ML-r2SCAN+rVV10 with HSE06 band edges gives PrHg(111)/Y$_2$Ti$_2$O$_7$(110) (remark: this method failed a lab check; 4f levels left out) an electron barrier of 0.4 eV.